Approximate values: calculated results with some random noise added.

Property: trap level E_t − E_v (0/−2); system: a zirconium–oxygen divacancy in zircon (ZrSiO4); approximate HSE value: 1.41 eV.
For a complex of Ta substituting for Zr and N substituting for O in monoclinic zirconium oxide (P21/c), the trap level E_t − E_v (+5/+3) expected from approximate r²SCAN is about 0.77 eV.
The approximate HSE data give the trap level E_t − E_v (0/−2) for a complex of H in an interstitial position and Ga substituting for Mg in MgO (magnesia) as about 6.36 eV.
Approximate r²SCAN puts the trap level E_t − E_v (+3/+2) for Ca on Al's site next to interstitial Cu in alpha-Al2O3 (R-3c) (remark: Ca_Al–Cu_i(+3) may not be converged) at about -0.28 eV.
The approximate PBE0 trap level E_t − E_v (−1/−2) for a complex of antisite B on the N sublattice and antisite B on the N sublattice in hexagonal boron nitride is 5.81 eV.
For reference, the approximate PBE0 acceptor ionization energy (0/−1) for Li substituting for Zn in InGaZnO4 (IGZO) (P2/m, alloy with ordered site occupancy) is about 0.86 eV.
Estimated acceptor ionization energy (0/−1) for a complex of Zr substituting for In and C substituting for O in bixbyite indium sesquioxide (Ia-3) (remark: at or just beyond a band edge in HSE06) (approximate r²SCAN): about 2.0 eV.
